Calculated results with some random noise added

monoclinic gallium oxide, defect pair of a N-on-O substitution and a Ge-on-Ga substitution (N_O–Ge_Ga)
functional: approximate HSE06
transition level below conduction band (+2/+1): 2.75 eV

4H-silicon carbide, defect pair of a Ga-on-Si substitution and a B-on-C substitution (Ga_Si–B_C)
functional: approximate HSE06
transition level above valence band (-1/-2): 2.09 eV